Neural-network predictions for real and hypothetical materials (not first-principles results):

Formula & Space group & System & Theory & Remark & Result \\
\hline
Pm-3m NdHg(100) on Fm-3m LiH(100) & - & - & ML-r2SCAN+rVV10 with HSE06 band edges & this method failed a lab check; 4f levels left out & Φ$_{Bn}$ 0.80 eV \\
TiTlV6CuTe10 & P3m1 & - & ML-r2SCAN+rVV10 & - & estimated E$_{gap}$ 0.04 eV \\
CIF$_3$ (trifluoromethyl iodide) & No. 14 & - & ML-DFT-r2SCAN & - & ion-clamped dielectric constant (r²SCAN) 2.46 \\
Yb$_3$AuAg$_2$Ge$_4$ & No. 115 & - & ML-DFT-r2SCAN & - & estimated E$_{gap}$ 0.00 eV \\
MgSmSr$_2$N$_3$ & No. 4 & (001) surface plane & ML-DFT-r2SCAN & 4f levels left out & IP 2.13 eV \\
InAu$_6$Ag$_5$ & No. 71 & (011) surface plane & ML-DFT-r2SCAN & - & work function Φ 4.56 eV \\
TaAg$_3$F$_8$ & No. 15 & fluorine vacancy migration, ion charge: 1, path: the easiest & ML-HSE06 on a learned potential's paths & - & migration energy ΔE$_m$ 0.13 eV \\
MnLaSbO & No. 129 & - & ML-DFT-HSE06 & - & ion-clamped dielectric constant 8.8 \\